These calculated values have been blurred a little, so none is exact

formula & space group & case & theory & remark & result \\
\hline
monoclinic HfO2 & - & Y substituting for Hf next to a H_i interstitial & approximate HSE06 & - & transition level above valence band (+1/0) 0.16 eV \\
beta-Ga2O3 & C2/m & Sn on Ga's site next to Zr on Ga's site & approximate HSE06 & at or just beyond a band edge in HSE06 & +2/0 thermodynamic level (from VBM) 4.32 eV \\